Surrogate-model predictions

monoclinic Ga2O3, vacancy of Ga next to interstitial Cu | surrogate HSE06 (remark: shallow levels aren't counted) | thermodynamic +1/0 level above the valence band: 1.15 eV
α-quartz SiO2, Mg_Si-V_Si complex | ML-predicted HSE06 | complex binding energy with E_F at mid-gap: 2.12 eV
monoclinic HfO2 (P21/c), Al substituting for Hf directly beside a vacancy on the Hf sublattice | estimated HSE06 (remark: shallow levels aren't counted) | (-3/-5) level measured from the valence band maximum: 2.46 eV
diamond, Lu(C) diffusing via V(C) in the +3 charge state | ML-estimated r2SCAN | energy barrier for diffusion (excluding formation): 8.8 eV